Machine-learning estimates for real and hypothetical materials (not simulated directly)

| formula | space group | method | remark | result |
|---|---|---|---|---|
| single-layer phosphorene supported on platinum (111) | - | ML-r²SCAN+rVV10 with HSE06 band edges | this method failed a lab check | Ec − EF at the interface 0.37 eV |
| monolayer SnS on TiC(100) | - | ML-r²SCAN+rVV10 | - | ideal work of separation (unrelaxed) 0.70 J/m^2 |
| single-layer platinum diselenide supported on HfSiS | - | ML-r²SCAN+rVV10 with HSE06 band edges | this method failed a lab check | Ec − EF at the interface 0.76 eV |
| monoclinic Ca8K2Cs3O18 | No. 6 | ML-DFT-r2SCAN | - | B0 54 GPa |